Machine-learning estimates, not calculations

Q: What does estimated r²SCAN+rVV10 give for the Co2FeAl(110) [Fm-3m]/CrB(111) [Cmcm] interface?
A: The work of separation is 4.29 J/m².

Q: What does estimated r²SCAN+rVV10 give for P4/mcc NbTe4(100) on I-42m V3S(110)?
A: The work of separation is 1.4 J/m².

Task: estimate the estimated r²SCAN+rVV10 result for the NbAu2(10-10) [P6/mmm]/Na(100) [Im-3m] interface.
Answer: work of separation 1.78 J/m²

Q: What does estimated r²SCAN+rVV10 give for the Er(10-10) [P63/mmc]/TbHg(100) [Pm-3m] interface?
A: The work of separation is 2.55 J/m².

Task: estimate the estimated r²SCAN+rVV10 result for the Sn(110) [I41/amd]/YSi2(001) [I41/amd] interface.
Answer: work of separation 1.48 J/m²

Task: estimate the estimated r²SCAN+rVV10 result for Im-3m W(111) on R-3m RbTmS2(10-14) (remark: this method failed a lab check: work of separation).
Answer: work of separation 1.74 J/m²

Q: What does estimated r²SCAN+rVV10 give for the Mo5Si3(100) [I4/mcm]/NbAs(001) [I41md] interface?
A: The work of separation is 4.85 J/m².

Task: estimate the estimated r²SCAN+rVV10 result for Fd-3m LaNi2(111) on Fm-3m NaI(100) (remark: this method failed a lab check: work of separation).
Answer: work of separation 0.51 J/m²

Q: What does estimated r²SCAN+rVV10 give for Im-3m Cs(100) on F-43m LiAlSi(100) (remark: this method failed a lab check: work of separation)?
A: The work of separation is 1.09 J/m².

Task: estimate the estimated r²SCAN+rVV10 result for the NbSe2(0001) [P63/mmc]/Ba3As2O8(0001) [R-3m] interface (remark: this method failed a lab check: work of separation).
Answer: work of separation 0.37 J/m²

Q: What does estimated r²SCAN+rVV10 give for the Ti2O3(11-20) [R-3c]/NiF2(100) [P42/mnm] interface (remark: this method failed a lab check: work of separation)?
A: The work of separation is 2.3 J/m².

Q: What does estimated r²SCAN+rVV10 give for the SrSe(100) [Fm-3m]/BAs(100) [F-43m] interface?
A: The work of separation is 0.3 J/m².

Task: estimate the estimated r²SCAN+rVV10 result for the NdB6(111) [Pm-3m]/CaCO3(0001) [R-3c] interface (remark: this method failed a lab check: work of separation).
Answer: work of separation 0.69 J/m²

Task: estimate the estimated r²SCAN+rVV10 result for the Ga(001) [Cmce]/HfZrO4(001) [P-1] [baddeleyite (001)] interface (remark: this method failed a lab check: work of separation).
Answer: work of separation 0.89 J/m²

Q: What does estimated r²SCAN+rVV10 give for the CuAu3(100) [Pm-3m]/Si(111) [Fd-3m] interface (remark: this method failed a lab check: work of separation)?
A: The work of separation is 2.86 J/m².

Task: estimate the estimated r²SCAN+rVV10 result for the Nb3Sn(100) [Pm-3n]/Ba2Nb5O9(001) [P4/mmm] interface.
Answer: work of separation 1.9 J/m²

Q: What does estimated r²SCAN+rVV10 give for AgMg(110) on ReB2(11−20) (rhenium diboride structure) (remark: this method has passed no lab check, and failed one on pairs that react)?
A: The work of separation is 2.95 J/m².

Task: estimate the estimated r²SCAN+rVV10 result for the HfGe2(010) [Cmcm]/NaTlO2(10-14) [R-3m] interface (remark: this method failed a lab check: work of separation).
Answer: work of separation 3.03 J/m²

Task: estimate the estimated r²SCAN+rVV10 result for the MgSiN2(120) [Pna21]/InI(001) [Cmcm] interface.
Answer: work of separation 0.82 J/m²

Q: What does estimated r²SCAN+rVV10 give for the Bi(0001) [R-3m]/ScB12(111) [Fm-3m] interface?
A: The work of separation is 1.18 J/m².

Task: estimate the estimated r²SCAN+rVV10 result for Im-3m Fe(100) on Pm-3n Mo3Ga(100).
Answer: work of separation 4.25 J/m²

Q: What does estimated r²SCAN+rVV10 give for P4/mmm PdHg(111) on P-3m1 SrMg2As2(0001) (remark: this method failed a lab check: work of separation)?
A: The work of separation is 1.65 J/m².

Q: What does estimated r²SCAN+rVV10 give for the Cs(110) [Im-3m]/Co2AlSi2(0001) [P-3m1] interface?
A: The work of separation is 1.09 J/m².

Q: What does estimated r²SCAN+rVV10 give for the K2PtS2(001) [Immm]/AlN(10-10) [P63mc] interface?
A: The work of separation is 0.48 J/m².